Values estimated by a neural network (not calculations):

ML-r²SCAN+U run on monoclinic CoFeAs4O12 [C2/c, #15] (remark: without LO-TO splitting) finished: highest phonon wavenumber at q = 0 (without LO–TO splitting) = 938 cm⁻¹
ML-DFT-r2SCAN run on triclinic La4RhSi5O18 [P1, #1] (remark: without LO-TO splitting) finished: highest phonon wavenumber at q = 0 (without LO–TO splitting) = 1062 cm⁻¹
ML-DFT-r2SCAN run on orthorhombic PtAu2MoO6 [Pbcm, #57] (remark: without LO-TO splitting) finished: highest phonon wavenumber at q = 0 (without LO–TO splitting) = 857 cm⁻¹
ML-r²SCAN+U run on orthorhombic K3Cu2MgF9 [Pmmm, #47] (remark: without LO-TO splitting) finished: highest phonon wavenumber at q = 0 (without LO–TO splitting) = 555 cm⁻¹
ML-r²SCAN+rVV10 run on trigonal BeSiTeAl [P3m1, #156] (remark: without LO-TO splitting) finished: highest phonon wavenumber at q = 0 (without LO–TO splitting) = 547 cm⁻¹
ML-r²SCAN+U run on monoclinic RaUTlV4WO14 [P2_1/c, #14] (remark: without LO-TO splitting) finished: highest phonon wavenumber at q = 0 (without LO–TO splitting) = 918 cm⁻¹
ML-DFT-r2SCAN run on trigonal La2O3 [P-3m1, #164] (remark: without LO-TO splitting) finished: highest phonon wavenumber at q = 0 (without LO–TO splitting) = 437 cm⁻¹
ML-r²SCAN+rVV10 run on monoclinic BaAgBiS3 [P2_1/m, #11] (remark: without LO-TO splitting) finished: highest phonon wavenumber at q = 0 (without LO–TO splitting) = 260 cm⁻¹